# Predictions of a model fitted to DFT for possibly hypothetical materials (not calculations)

Compound & Theory & Remark & Result \\
\hline
a-Si$_{0.9}$Al$_{0.1}$O$_{1.95}$/Si interface & ML-r2SCAN with hybrid band edges, after melting in r2SCAN & this method failed a lab check & CBM of Si$_{0.9}$Al$_{0.1}$O$_{1.95}$ relative to Si 3.0 eV \\
a-Ge$_{0.7}$Si$_{0.3}$O$_{2}$/monolayer MoSe$_{2}$ interface & ML-r2SCAN with hybrid band edges & a learned potential made the glass; this method failed a lab check & CBM of Ge$_{0.7}$Si$_{0.3}$O$_{2}$ relative to MoSe$_{2}$ 0.9 eV \\
a-Dy$_{2}$O$_{3}$/GaSb interface & ML-r2SCAN with hybrid band edges & a learned potential made the glass; this method failed a lab check; 4f levels left out & CBM of Dy$_{2}$O$_{3}$ relative to GaSb 1.9 eV \\
a-B$_{0.5}$La$_{0.5}$O$_{0.91}$N$_{0.39}$/monolayer MoS$_{2}$ interface & ML-r2SCAN with hybrid band edges & a learned potential made the glass; this method failed a lab check & CBM of B$_{0.5}$La$_{0.5}$O$_{0.91}$N$_{0.39}$ relative to MoS$_{2}$ 3.1 eV \\
amorphous La0.6Sc0.4O1.5 on InGaAs2 & ML-r2SCAN with hybrid band edges & a learned potential made the glass; this method failed a lab check & CBM of La$_{0.6}$Sc$_{0.4}$O$_{1.5}$ relative to InGaAs$_{2}$ 2.8 eV \\
a-Sc$_{0.8}$Al$_{0.2}$O$_{1.5}$/monolayer MoS$_{2}$ interface & ML-r2SCAN with hybrid band edges & a learned potential made the glass; this method failed a lab check & CBM of Sc$_{0.8}$Al$_{0.2}$O$_{1.5}$ relative to MoS$_{2}$ 2.8 eV \\
amorphous Zn0.9Dy0.1O1.05 on 4H-SiC & ML-r2SCAN with hybrid band edges & a learned potential made the glass; this method failed a lab check; 4f levels left out & CBM of Zn$_{0.9}$Dy$_{0.1}$O$_{1.05}$ relative to 4H-SiC -1.7 eV \\
amorphous Si0.7Nd0.3O1.85 on monolayer MoS2 & ML-r2SCAN with hybrid band edges & a learned potential made the glass; this method failed a lab check; 4f levels left out & CBM of Si$_{0.7}$Nd$_{0.3}$O$_{1.85}$ relative to MoS$_{2}$ 2.9 eV \\
a-Zr$_{0.9}$Ge$_{0.1}$O$_{2}$/GaN interface & ML-r2SCAN with hybrid band edges & a learned potential made the glass; this method failed a lab check & CBM of Zr$_{0.9}$Ge$_{0.1}$O$_{2}$ relative to GaN 1.4 eV \\
a-Ti$_{0.9}$Y$_{0.1}$O$_{1.95}$/monolayer WSe$_{2}$ interface & ML-r2SCAN with hybrid band edges & a learned potential made the glass; this method failed a lab check & CBM of Ti$_{0.9}$Y$_{0.1}$O$_{1.95}$ relative to WSe$_{2}$ -0.2 eV \\
a-B$_{2}$Sn$_{2}$O$_{7}$/monolayer WSe$_{2}$ interface & ML-r2SCAN with hybrid band edges & a learned potential made the glass; this method failed a lab check & CBM of B$_{2}$Sn$_{2}$O$_{7}$ relative to WSe$_{2}$ -0.9 eV \\
a-Sn$_{0.6}$Ga$_{0.4}$N$_{1.2}$/GaN interface & ML-r2SCAN with hybrid band edges & a learned potential made the glass; this method failed a lab check & CBM of Sn$_{0.6}$Ga$_{0.4}$N$_{1.2}$ relative to GaN -0.8 eV \\
a-La$_{0.7}$Ba$_{0.3}$O$_{1.35}$/GaN interface & ML-r2SCAN with hybrid band edges & a learned potential made the glass; this method failed a lab check & CBM of La$_{0.7}$Ba$_{0.3}$O$_{1.35}$ relative to GaN 1.4 eV \\
amorphous B0.5Sc0.5O1.29P0.14 on InAs & ML-r2SCAN with hybrid band edges & a learned potential made the glass; this method failed a lab check & CBM of B$_{0.5}$Sc$_{0.5}$O$_{1.29}$P$_{0.14}$ relative to InAs 4.2 eV \\
a-CaHfO$_{3}$/4H-SiC interface & ML-r2SCAN with hybrid band edges & a learned potential made the glass; this method failed a lab check & CBM of CaHfO$_{3}$ relative to 4H-SiC 0.3 eV \\
a-Hf$_{0.7}$Sc$_{0.3}$O$_{1.13}$N$_{0.48}$/monolayer MoTe$_{2}$ interface & ML-r2SCAN with hybrid band edges & a learned potential made the glass; this method failed a lab check & CBM of Hf$_{0.7}$Sc$_{0.3}$O$_{1.13}$N$_{0.48}$ relative to MoTe$_{2}$ 1.6 eV \\
a-Al$_{0.8}$Ti$_{0.2}$O$_{0.36}$N$_{0.83}$/4H-SiC interface & ML-r2SCAN with hybrid band edges & a learned potential made the glass; this method failed a lab check & CBM of Al$_{0.8}$Ti$_{0.2}$O$_{0.36}$N$_{0.83}$ relative to 4H-SiC -0.1 eV \\
a-Al$_{0.8}$Ta$_{0.2}$O$_{1.7}$/GaN interface & ML-r2SCAN with hybrid band edges & a learned potential made the glass; this method failed a lab check & CBM of Al$_{0.8}$Ta$_{0.2}$O$_{1.7}$ relative to GaN 2.4 eV \\
a-Be$_{0.5}$Zr$_{0.5}$O$_{0.91}$N$_{0.39}$/monolayer MoS$_{2}$ interface & ML-r2SCAN with hybrid band edges & a learned potential made the glass; this method failed a lab check & CBM of Be$_{0.5}$Zr$_{0.5}$O$_{0.91}$N$_{0.39}$ relative to MoS$_{2}$ 2.0 eV \\
a-Ti$_{0.7}$Ta$_{0.3}$O$_{1.56}$N$_{0.39}$/monolayer MoTe$_{2}$ interface & ML-r2SCAN with hybrid band edges & a learned potential made the glass; this method failed a lab check & CBM of Ti$_{0.7}$Ta$_{0.3}$O$_{1.56}$N$_{0.39}$ relative to MoTe$_{2}$ -0.1 eV \\
a-Si$_{2}$In$_{2}$O$_{7}$/GaN interface & ML-r2SCAN with hybrid band edges & a learned potential made the glass; this method failed a lab check & CBM of Si$_{2}$In$_{2}$O$_{7}$ relative to GaN 0.3 eV \\
a-Al$_{0.8}$Sr$_{0.2}$O$_{1.6}$/monolayer MoSe$_{2}$ interface & ML-r2SCAN with hybrid band edges & a learned potential made the glass; this method failed a lab check & CBM of Al$_{0.8}$Sr$_{0.2}$O$_{1.6}$ relative to MoSe$_{2}$ 2.4 eV \\
a-Sm$_{0.6}$Ti$_{0.4}$O$_{1.7}$/GaSb interface & ML-r2SCAN with hybrid band edges & a learned potential made the glass; this method failed a lab check; 4f levels left out & CBM of Sm$_{0.6}$Ti$_{0.4}$O$_{1.7}$ relative to GaSb 1.8 eV \\
a-Hf$_{0.6}$Ta$_{0.4}$O$_{2.2}$/GaN interface & ML-r2SCAN with hybrid band edges & a learned potential made the glass; this method failed a lab check & CBM of Hf$_{0.6}$Ta$_{0.4}$O$_{2.2}$ relative to GaN 1.6 eV \\
amorphous Sr0.7Mg0.3O1 on monolayer WSe2 & ML-r2SCAN with hybrid band edges & a learned potential made the glass; this method failed a lab check & CBM of Sr$_{0.7}$Mg$_{0.3}$O$_{1}$ relative to WSe$_{2}$ 2.7 eV \\
a-Sr$_{2}$Y$_{2}$O$_{5}$/GaN interface & ML-r2SCAN with hybrid band edges & a learned potential made the glass; this method failed a lab check & CBM of Sr$_{2}$Y$_{2}$O$_{5}$ relative to GaN 1.3 eV \\
a-LaN/Ge interface & ML-r2SCAN with hybrid band edges & a learned potential made the glass; this method failed a lab check & CBM of LaN relative to Ge 0.8 eV \\
a-Mg$_{0.8}$La$_{0.2}$O$_{0.94}$N$_{0.1}$/4H-SiC interface & ML-r2SCAN with hybrid band edges & a learned potential made the glass; this method failed a lab check & CBM of Mg$_{0.8}$La$_{0.2}$O$_{0.94}$N$_{0.1}$ relative to 4H-SiC -0.3 eV \\
a-Si$_{0.6}$Hf$_{0.4}$O$_{2}$/GaAs interface & ML-r2SCAN with hybrid band edges & a learned potential made the glass; this method failed a lab check & CBM of Si$_{0.6}$Hf$_{0.4}$O$_{2}$ relative to GaAs 3.1 eV \\
amorphous P0.7Sc0.3O2.2 on GaN & ML-r2SCAN with hybrid band edges & a learned potential made the glass; this method failed a lab check & CBM of P$_{0.7}$Sc$_{0.3}$O$_{2.2}$ relative to GaN 4.2 eV \\
a-Hf$_{0.9}$Sn$_{0.1}$O$_{2}$/Si interface & ML-r2SCAN with hybrid band edges & a learned potential made the glass; this method failed a lab check & CBM of Hf$_{0.9}$Sn$_{0.1}$O$_{2}$ relative to Si 1.2 eV \\
a-Ti$_{0.7}$Lu$_{0.3}$O$_{1.85}$/4H-SiC interface & ML-r2SCAN with hybrid band edges & a learned potential made the glass; this method failed a lab check & CBM of Ti$_{0.7}$Lu$_{0.3}$O$_{1.85}$ relative to 4H-SiC -0.3 eV \\